Approximate values from a learned model for real and hypothetical materials (not first-principles results):

Task: estimate the ML-r²SCAN result for a (10-12)-oriented surface of ZrN (zirconium(III) nitride) (P63/mmc).
Answer: work function 3.6 eV

Task: estimate the ML-r²SCAN result for WPd2Si (P4/mmm).
Answer: plasma frequency 5.1 eV

Task: estimate the ML-r2SCAN+rVV10 result for the (001) surface of Ce2Te3As3Br11 (Cc).
Answer: surface energy 0.2 J/m2

Q: What does ML-r2SCAN with HSE06 band edges give for a Zn_Si center in Ag2ZnSiS4 (I-4) (at the chemical potential limit most favorable to the defect) (remark: further charges may be stable)?
A: The formation energy with Fermi level in mid gap is 0.9 eV.